Machine-learning estimates, not calculations

P63/mmc V2GaC(0001) on P6/mmm LaCu2(0001) was studied in ML-r2SCAN+rVV10, where its interface separation energy equals 3.79 J m⁻².
Within ML-r2SCAN+rVV10, the cubic ZrRu(100)/fluorite-type mercuric fluoride (110) interface (remark: this method failed a lab check: work of separation) is found to have an interface separation energy of 5.68 J m⁻².
the cubic ZrMo₂(100)/cubic ScPt₃(100) interface was studied in ML-r2SCAN+rVV10, where its interface separation energy equals 5.08 J m⁻².
Within ML-r2SCAN+rVV10, the bcc tantalum(100)/cubic trivanadium silicide (100) interface is found to have an interface separation energy of 4.93 J m⁻².